* ordered HgTe0.25S0.75 in Pmn2_1, temperature: 300: ML-r²SCAN isotropic average of the lattice thermal conductivity tensor at room temperature without isotopic disorder (phonon Boltzmann equation, r2SCAN meta-GGA) 0.35 W/(m K)
* yttrium zirconium tungsten oxide (YZrW2O8) in P-1, at 300 K: ML-r²SCAN+U lattice thermal conductivity without isotope scattering 5.7 W/(m K)
* barium calcium copper hydride (BaCaCuH6) in Cmmm, at 300 K: ML-r²SCAN lattice thermal conductivity without isotope scattering 4.0 W/(m K)
* Ba2Yb(BO3)2Cl in P21/m, at 300 K: ML-r²SCAN lattice thermal conductivity without isotope scattering 1.45 W/(m K)
* Sr6BiCr(BO3)6 in R-3, at 300 K: ML-r²SCAN+U lattice thermal conductivity without isotope scattering 1.75 W/(m K)
* Sr7Mg6Sc6Si2O26 in P1, at 300 K: ML-r²SCAN lattice thermal conductivity without isotope scattering 2.20 W/(m K)
* LiCr7Ge2S9O42 in R-3, at 300 K: ML-r²SCAN+U lattice thermal conductivity without isotope scattering 2.49 W/(m K)
* calcium titanium oxide (Ca2Ti7O16) in R-3, at 300 K: ML-r²SCAN lattice thermal conductivity without isotope scattering 2.89 W/(m K)